However they are worded, all statements below give machine-learned estimates of the named method's results, not calculations or measurements. Some random noise has been added.

For the dopant segregation energy (best interface site relative to the semiconductor interior, negative if the interface is preferred) for Nb on SiGe(110) with interstitial Sc at the interface (remark: an idealized interface), the surrogate r2SCAN value is about -3.6 eV.
Going by surrogate r2SCAN, the bulk-to-interface segregation energy for the Cr interstitial where Ni2Ga3 meets Si(001) (remark: an idealized interface) should be -2.0 eV.
For a system consisting of the Na(110)/litharge-type SnO(001) junction incorporating 9.6 atoms of P per square nanometre (remark: this method failed a lab check: a work of adhesion's change between two substrates), the surrogate r2SCAN+rVV10 film-substrate work of separation (including relaxation, with the impurity remaining on the surface where it is more stable) is about 0.2 J/m2.
The relaxed separation work for Ni(111) deposited over 6.6 atoms/nm² of N on tetragonal zirconia-type ZrO2(101) (remark: this method failed a lab check: a work of adhesion's change between two substrates), according to surrogate r2SCAN+rVV10, is 1.16 J/m2.
The surrogate r2SCAN prediction for the impurity-modified work of separation of the Co(0001)/rock salt-type LiF(001) interface with 9.5e14 Cl atoms per square centimetre (remark: not checked against measurements) is 0.2 J/m2.
Applied to Ti at an interstitial site at the plane of contact between amorphous Hf0.5Zr0.5O1.45N0.36 and Si(001) (remark: an idealized interface; a learned potential made the glass), surrogate r2SCAN gives the segregation energy (final minus initial energy as the dopant leaves the semiconductor interior for the best interface site) as -2.9 eV.
Turning to the Al interstitial at the boundary between Ge(001) and a film of ZrGe2 (C49) (remark: an idealized interface), the surrogate r2SCAN interface segregation energy amounts to about -2.71 eV.
In this work, the dopant segregation energy for Mg on a host lattice site at the boundary between SiGe(110) and a film of Zr2Si (relaxed from COD 2310931) (remark: an idealized interface) at the surrogate r2SCAN level is about -2.7 eV.
At the surrogate HSE06 level, the pair binding energy (neutral charge states, negative if unbound) for a defect pair in silicon with an extra Fe atom between lattice sites next to a substitutional Ta atom is 1.9 eV.
Surrogate r2SCAN | a film of Cu(111) on TiSi-ended Ti5Si3(0001) (Mn5Si3 structure) with 0.44 ML of B at the interface (remark: not checked against measurements) | relaxed work of separation (impurity left on the energetically preferred surface) | about 3.1 J/m2
Note on the Au(001)/Pd2Si(11-21) (Fe2P structure) interface after the addition of 2.8e14 F atoms per square centimetre (remark: this method has passed no lab check, and failed one on pairs that react): relaxed separation work with surrogate r2SCAN+rVV10 is 1.9 J/m².
The surrogate r2SCAN+rVV10 data give the work of separation (relaxed, with the impurity staying on whichever surface gives the lower energy) for the Ir(001)/Li2SiO3(100) (lithium metasilicate structure) boundary decorated with a sheet density of 4.0e14 N atoms per cm² (remark: this method failed a lab check: a work of adhesion's change between two substrates) as about 0.74 J/m².
